{"compound": "BaCa₆O₁₇P₄", "space_group": "R3̄m, #166", "system": "(112̄0) slab, from the bulk band edges", "method": "ML-r2SCAN", "ionisation energy [eV]": 4.3}
{"compound": "ScRbO₂", "space_group": "Pna2₁, #33", "method": "ML-r2SCAN", "m_h [mₑ]": 5}
{"compound": "GaAgLi₄P₂Se", "space_group": "Cccm, #66", "system": "neutral missing Se atom (VSe), Se-rich growth conditions", "method": "ML-HSE06", "formation energy [eV]": 4.3}
{"compound": "YPd2Al2", "space_group": "P4/nmm", "method": "ML-r2SCAN", "intrinsic resistivity at 300 K [micro-ohm cm]": 37}
{"compound": "MgScF₂", "space_group": "P4/nmm, #129", "method": "ML-r2SCAN+rVV10", "estimated band gap [eV]": 0.0}
{"compound": "crystalline Hf₃SbC₄–a-ZrO₂ interface, with 2 interfacial O atoms per nm²", "method": "ML-r2SCAN", "remark": "a learned potential made the glass; this method failed a lab check", "metal gate effective work function [eV]": 3.6}
{"compound": "Cr₂HfSiB₁₄", "space_group": "P6̄2m, #189", "system": "neutral missing Cr atom (VCr), Cr-rich growth conditions", "method": "ML-r2SCAN", "formation energy [eV]": 3.2}
{"compound": "La₀.₅Y₀.₅Al₀.₇₅In₀.₂₅O₃–Ba₀.₅Pb₀.₅SnO₃ heterointerface, pseudomorphic on SrHf₀.₅Ge₀.₅O₃(001)", "method": "an ML model of a dielectric-dependent hybrid with spin–orbit coupling", "remark": "this method failed a lab check", "conduction band step from the first layer to the second layer [eV]": -3.4}
{"compound": "CuFeO₂(011̄2) deposited on CuGaS₂(101)", "method": "ML-r2SCAN+rVV10 with HSE06 band edges", "valence band step from the substrate to the film [eV]": -0.3}
{"compound": "Ag2CaSnSe3S", "space_group": "Cm", "system": "interstitial H", "method": "an ML model of the study of a defect (r2SCAN+rVV10, against HSE06's band edges)", "remark": "further charges may be stable", "formation energy of the defect with the Fermi level at mid-gap, under growth conditions that favour it [eV]": 1.4}
{"compound": "Sr₄GeSe₂", "space_group": "I4̄2d, #122", "system": "neutral missing Se atom (VSe), Se-rich growth conditions", "method": "ML-r2SCAN+rVV10", "formation energy [eV]": 5.0}
{"compound": "RaSb₂Te₄", "space_group": "Cmcm, #63", "method": "ML-r2SCAN+rVV10", "m_h [mₑ]": 0.4}
{"compound": "anhydrous calcium sulfate (CaSO₄)", "space_group": "I4₁/a, #88", "system": "F incorporated on the O sublattice (FO)", "method": "ML-r2SCAN with HSE06 band edges", "remark": "further charges may be stable", "donor level (0/+1) above E_v [eV]": 3.5}
{"compound": "Au₇Ca₃Si₄", "space_group": "C2/m, #12", "system": "(201) slab", "method": "ML-r2SCAN", "work function [eV]": 3.9}
{"compound": "Cs8H23Cl2N3V", "space_group": "Cc", "method": "ML-r2SCAN+rVV10", "electron effective mass [mₑ]": 1.1}
{"compound": "FeCo(110) deposited on MgGeAs₂(110)", "method": "ML-r2SCAN+rVV10 with HSE06 band edges", "remark": "this method failed a lab check", "electron barrier height [eV]": 0.5}
{"compound": "a-SiO₂/AgO_x/a-HfO₂", "method": "ML-r2SCAN", "remark": "a learned potential made the glass; this method failed a lab check; the HfO2 is largely crystalline", "threshold voltage shift [V]": -0.95}
{"compound": "Cd2Zr6O13", "space_group": "C2/m", "system": "(20-1) surface", "method": "ML-r2SCAN+U", "surface energy [J/m^2]": 0.7}
{"compound": "IrZnCsBr₆", "space_group": "P312, #149", "method": "ML-r2SCAN+rVV10", "m_h [mₑ]": 6}
{"compound": "Ti₂CeLaLi₆N₇", "space_group": "P2₁, #4", "method": "ML-r2SCAN", "electron effective mass [mₑ]": 14}
{"compound": "NiAg₂Cl₄", "space_group": "Cmmm, #65", "method": "ML-r2SCAN+U+rVV10", "electron effective mass [mₑ]": 4}
{"compound": "melt-quenched amorphous Si₉₃H₇ (density 3.464 g/cm³)", "method": "ML-r2SCAN+rVV10", "remark": "a learned potential made the glass", "ΔE_form [eV/atom]": 0.3}
{"compound": "PdFe₂CoO", "space_group": "P4/mmm, #123", "system": "(101) slab", "method": "ML-r2SCAN", "work function [eV]": 4.4}
{"compound": "Cd₈Y₁₆C₁₁", "space_group": "R3̄m, #166", "method": "ML-PBEsol", "bulk modulus B [GPa]": 76}